Q: What does ML-r2SCAN give for the GaN(10-10)/HfSn interface?
A: The interfacial energy σ is -0.18 J m-2.

Task: estimate the ML-r2SCAN+rVV10 result for amorphous Si30Te44Se26 (remark: a learned potential made the glass).
Answer: formation energy relative to the pure elements -0.13 eV per atom

Task: estimate the ML-r2SCAN with HSE06 band edges result for the AlGaAs2(110)/ZrGa interface (remark: this method failed a lab check).
Answer: electron injection barrier 0.74 eV

Q: What does ML-r2SCAN+rVV10 with HSE06 band edges give for a Ni(001) coating on In2O3(110) (bixbyite type)?
A: The electron injection barrier is -0.17 eV.

Task: estimate the ML-r2SCAN result for the Ta-Ga-Al compound TaGa2Al [I4/mmm].
Answer: shear modulus of elasticity 99 GPa

Task: estimate the ML-DD-r2SCANH with spin-orbit coupling result for Na4Ge2Se5 [P-1].
Answer: estimated energy gap 3.18 eV

Q: What does ML-r2SCAN+rVV10 with HSE06 band edges give for P63/mmc GaS(0001) covered by Pm-3n V3Sb(111) (remark: this method failed a lab check)?
A: The electron injection barrier is 1.05 eV.

Q: What does an ML model of the study of a defect (r2SCAN, against HSE06's band edges) give for Ge on Bi's site in Bi24V2O41 [P222] (remark: further charges may be stable)?
A: The defect formation energy at mid-gap under the most favorable growth conditions is 1.19 eV.

Q: What does ML-r2SCAN+rVV10 with HSE06 band edges give for Im-3m W(110) on P-3m1 CaMg2As2(0001) (remark: this method failed a lab check)?
A: The electron injection barrier is 0.43 eV.

Q: What does ML-r2SCAN give for a-SiO2/a-HfO2 (oxide layer: 50% Gd + 50% V, 10.9×10¹⁴ cations/cm²) (remark: a learned potential made the glass; this method failed a lab check; the HfO2 is largely crystalline)?
A: The ΔVth is -0.259 V.

Q: What does ML-r2SCAN+rVV10 give for Pm-3m SrZrO3(110) on P6/mmm VB2(10-11) (remark: this method failed a lab check)?
A: The work of separation W_sep is 1.67 J m-2.

Q: What does ML-HSE06 give for CsAlAs2S5 [P1]?
A: The estimated energy gap is 2.87 eV.

Task: estimate the ML-r2SCAN result for TiAl2 on F-terminated diamond(001).
Answer: interfacial energy σ -2.15 J m-2

Q: What does ML-HSE06 give for interstitial H in PtN2S2 [C2/m] (remark: further charges may be stable)?
A: The transition level ε(+/0) measured from the VBM is 1.58 eV.

Task: estimate the ML-HSE06 result for melt-quenched amorphous Ge20Sb12Se30S38 (remark: a learned potential made the glass).
Answer: estimated band gap Eg excluding band-tail states 2.58 eV

Q: What does ML-r2SCAN give for the (01-1) surface plane of Na4MoO5 (sodium molybdenum oxide) [P-1]?
A: The surface energy γ is 0.55 J m-2.

Q: What does ML-r2SCAN give for CsCl-type SrCd(211) surface?
A: The WF is 2.70 eV.

Q: What does ML-r2SCAN give for La2Zn4BiAu3 [I4/mmm]?
A: The ωp is 4.22 eV.

Q: What does ML-r2SCAN give for ordered Zr2Nb2Co5Sb2.5As2.5 [P1] (calculated at 300 K)?
A: The κL (isotopically pure) is 11.4 W m⁻¹ K⁻¹.

Q: What does ML-r2SCAN+rVV10 give for Bi2In4O9 (bismuth indium oxide) [Pbam]?
A: The estimated energy gap is 2.88 eV.

Task: estimate the ML-r2SCAN+rVV10 with HSE06 band edges result for the Li_Cd defect in ordered CdSe0.5S0.5 [P-4m2] (Δμ at the growth limit of lowest defect ΔHf) (remark: further charges may be stable).
Answer: energy of defect formation with the Fermi level at the gap centre 0.45 eV

Task: estimate the ML-r2SCAN+rVV10 result for CsKSrCeSe4 [P-1].
Answer: enthalpy of formation -1.86 eV per atom

Task: estimate the ML-HSE06 result for Li3(SeO4)F [P-43m].
Answer: high-frequency dielectric constant ε∞ 2.18

Q: What does ML-r2SCAN+rVV10 give for MoOBr2 [Immm]?
A: The enthalpy of formation is -1.17 eV per atom.